These calculated values have been blurred a little, so none is exact.

Evaluating the unrelaxed interfacial separation energy per unit area for Ta3Lu on amorphous HfO2 (remark: a learned potential made the glass) with approximate DFT (r2SCAN) gives 3.62 J/m2.
The approximate r2SCAN (Ansatz, on a learned potential's structure, coarse mesh) number for the average segregation energy per defect of the B-doped Rh Σ27(115) grain boundary (interstitial site 1) is about -1.45 eV.
Estimated metastable acceptor ionization energy (0/-) for the Mg–H complex ($\mathrm{Mg_{Al}}$–$\mathrm{H_{i}}$) in wurtzite AlN (approximate DFT (r2SCAN)): about 4.29 eV.
Using approximate PBE0, we find that the binding energy E$_{b}$ for ($\mathrm{S_{O}}$-$\mathrm{Ti_{Ga}}$)$^{3+}$ formed from $\mathrm{S_{O}}^{2+}$ + $\mathrm{Ti_{Ga}}^{+}$ (positive means attraction) for S on O's site next to Ti on Ga's site in β-Ga2O3 (C2/m) is -0.4 eV.
The predicted band offset CBM(In$_{0.5}$Al$_{0.5}$P) − CBM(In$_{0.5}$Ga$_{0.5}$P) for the interface of In$_{0.5}$Al$_{0.5}$P grown on (001) In$_{0.5}$Ga$_{0.5}$P, using approximate DFT (r2SCAN), is about 0.3 eV.
System: Cu (interstitial) at the boundary between the GaP layer and the underlying Si(001) (1.69×10¹⁴ cm⁻²); functional: approximate DFT (r2SCAN); interfacial segregation energy relative to bulk GaP: about -0.75 eV.
Within the approximate r2SCAN+rVV10 approximation, the W$_{sep}$ for a hexagonal PtSb(10$\bar{1}$0)/rhombohedral AlF$_{3}$(11$\bar{2}$0) stack (remark: this method failed a lab check: work of separation) takes the value about 0.15 J/m2.
[approximate hybrid DFT (HSE06)] The binding energy E$_{b}$ for neutral pair from neutral constituents (positive means attraction) for the C–vacancy complex ($\mathrm{C_{N}}$–$\mathrm{Va_{N}}$) in orthorhombic Si$_{2}$N$_{2}$O (Cmc2$_{1}$, No. 36) (remark: C_N–v_N(0) can rearrange into a lower defect; C_N–v_N can rearrange into a lower defect; v_N(0) can rearrange into a lower defect; v_N can rearrange into a lower defect) is 1.7 eV.
The approximate hybrid DFT (HSE06) result for the binding energy E$_{b}$ for ($\mathrm{Mn_{Ga}}$-$\mathrm{Si_{Ga}}$)$^{+}$ formed from $\mathrm{Mn_{Ga}}^{0}$ + $\mathrm{Si_{Ga}}^{+}$ (positive means attraction) of the Mn–Si complex ($\mathrm{Mn_{Ga}}$–$\mathrm{Si_{Ga}}$) in hexagonal GaN is 0.5 eV.
With approximate DFT (r2SCAN), the grain-boundary segregation free energy ΔG$_{seg}$ for I in the Cu matrix (T = 800 K) is -1.2 eV.
The approximate hybrid DFT (HSE06) functional places the donor ionization energy (+/0) for the N–H complex ($\mathrm{N_{O}}$–$\mathrm{H_{i}}$) in cubic MgO (Fm$\bar{3}$m, No. 225) at 6.0 eV.
Using approximate DFT (r2SCAN), we find that the grain-boundary segregation free energy ΔG$_{seg}$ for Tc in Ta at 600 K is 0.0 eV.
For Fm-3m Rb2PbCl6(111) on Fm-3m Mg2Si(111), the approximate r2SCAN+rVV10 with HSE06 band edges band offset CBM(Rb$_{2}$PbCl$_{6}$) − CBM(Mg$_{2}$Si) is about -0.73 eV.
The approximate DFT (r2SCAN) result for the (2-/4-) CTL above the VBM of the N–N complex ($\mathrm{N_{i}}$–$\mathrm{N_{i}}$) in wurtzite AlN (P6$_{3}$mc, No. 186) (remark: the host may rearrange around N_i–N_i(-4); N_i–N_i(-4) may not be converged) is about 4.97 eV.
